Surrogate-model predictions

Formula; Space group; System; Method; Remark; Result
wurtzite ZnO; -; vacancy of Zn next to interstitial Fe; estimated HSE06; -; energy released by the reaction v_Zn(-2) + Fe_i(+2) → v_Zn–Fe_i(0) 4.23 eV
Si3N4; P63/m; vanadium migration by the interstitial mechanism, β-phase, charge 0; ML-r²SCAN; -; migration barrier 0.68 eV
diamond; -; nearest-neighbor pair of a Cr interstitial and Be on the C site; surrogate HSE06; shallow levels aren't counted; +1/0 level, VBM-referenced 1.75 eV
CaF2; Fm-3m; vacancy-assisted Cl on F sites (with V_F) [+1], fluorite-type; ML-r2SCAN; -; diffusion barrier 1.79 eV
zinc-blende GaP; -; tellurium replacing a phosphorus atom paired with a sodium atom at an interstitial site; estimated HSE06; -; binding energy evaluated at the valence band's top -0.35 eV
ferroelectric orthorhombic HfO2; -; N on O's site next to Sn on Hf's site; ML-estimated HSE06; -; binding energy of the pair in charge state +2 0.46 eV
4H-SiC; P63mc; F_C-Se_Si complex; surrogate HSE06; -; charge-conserving binding energy for F_C(+1) + Se_Si(+1) → F_C–Se_Si(+2) 1.69 eV
2H-WS2; P63/mmc; single B atom replacing W next to interstitial C; surrogate HSE06; -; binding energy (positive if they attract) (between neutral defects) 4.04 eV
monoclinic ZrO2; -; In-on-Zr substitution and Ba on the Zr sublattice side by side; estimated HSE06; -; binding energy (attraction positive) for Ba_Zr(0) + In_Zr(-1) → Ba_Zr–In_Zr(-1) 0.82 eV
2H-AlN; -; complex of boron substituting for aluminum and tin in place of one aluminum atom; estimated HSE06; shallow levels aren't counted; energy of the +2/+1 transition below the conduction band bottom 5.6 eV
GaSb; -; Ni_Ga–V_Ga complex with charge -2, zinc-blende; estimated HSE06; -; kinetic barrier to long-range diffusion 1.64 eV
beta-Ga2O3; C2/m; substitutional Mo on the Ga site with C at a site normally held by O as its nearest neighbour; ML-HSE06; -; reaction energy gain for C_O(-1) + Mo_Ga(0) → C_O–Mo_Ga(-1) 1.1 eV
wurtzite GaN; -; antimony on the gallium site next to a lithium atom at an interstitial site; ML-estimated HSE06; -; binding energy with pair and constituents neutral -0.21 eV
SnO; P4/nmm; +4 state of Ge interstitial, tetragonal; estimated HSE06; -; activation energy for migration 1.2 eV
rhombohedral LaAlO3; R-3c; vacancy of Al next to interstitial vanadium (V, which isn't a vacancy); estimated HSE06; shallow levels aren't counted; transition level above valence band (0/-1) 3.14 eV
ZnSe; F-43m; interstitial Zr diffusion, zinc-blende, charge +2; ML-estimated r2SCAN; -; hopping barrier for long-range diffusion 1.36 eV
cuprite (Cu2O); -; C replacing a Cu atom paired with substitutional Mo on the Cu sublattice; ML-estimated HSE06; -; reaction energy gain for C_Cu(0) + Mo_Cu(0) → C_Cu–Mo_Cu(0) 0.83 eV
hafnon, HfSiO4; -; Ni substituting for Si paired with substitutional Zr on the Hf sublattice; estimated HSE06; shallow levels aren't counted; transition level for -2/-3 relative to the VBM 6.65 eV
α-quartz SiO2; -; nearest-neighbor pair of a V_Si vacancy and Mg substituting for Si; ML-estimated HSE06; -; energy gain upon Mg_Si(-2) + v_Si(-3) → Mg_Si–v_Si(-5) -2.24 eV
anatase (TiO2); -; interstitial F atom adjacent to interstitial C; surrogate HSE06; -; binding energy (positive if they attract) (C_i(+4) + F_i(0) → C_i–F_i(+4)) 0.12 eV
germanium; -; substitutional F on the Ge sublattice diffusing with a Ge vacancy in charge state -1; ML-estimated r2SCAN; -; long-range migration barrier 1.85 eV
bixbyite In2O3; Ia-3; gallium in place of one indium atom paired with phosphorus substituting for oxygen; estimated HSE06; shallow levels aren't counted; energy of the +5/+3 transition above the valence band top 1.31 eV
hexagonal La2O3; P-3m1; Mg on the La sublattice paired with B occupying one La site at nearest-neighbour distance; surrogate HSE06; -; association energy for B_La(+1) + Mg_La(+1) → B_La–Mg_La(+2) 0.72 eV
TaN; -; Zr_N bound to a nearest-neighbour N vacancy, WC-type; ML-r2SCAN; -; hopping barrier for long-range diffusion 5.05 eV
bulk hexagonal BN; -; +1 state of the K interstitial; ML-HSE06; -; migration barrier 0.32 eV
silicon; -; interstitial Ni in the +1 charge state; estimated HSE06; -; rate-limiting migration barrier 0.22 eV
MgO; Fm-3m; Cu on interstitial sites in charge state +2, rock-salt; ML-r2SCAN; -; long-range migration barrier 0.63 eV
quartz-type GeO2; -; La_Ge-P_Ge complex; estimated HSE06; -; binding energy of the pair in charge state +2 0.36 eV
orthorhombic Si2N2O; -; silver in place of one silicon atom paired with carbon replacing a nitrogen atom; ML-estimated HSE06; -; binding energy (positive if they attract) (Ag_Si(0) + C_N(0) → Ag_Si–C_N(0)) 1.39 eV
Al2O3; R-3c; mobile interstitial Ru [0], corundum; estimated r2SCAN; -; migration barrier 2.07 eV
tetragonal SrTiO3; -; nearest-neighbour configuration of P substituting for Ti and the Sc_Ti substitutional defect; estimated HSE06; -; fixed-charge binding energy (q = -2) -0.09 eV
AlAs; F-43m; Sb migration by the vacancy mechanism, zinc-blende, on Al's site, paired with a vacancy of Al, charge -1; ML-predicted r2SCAN; -; hopping barrier for long-range diffusion 2.11 eV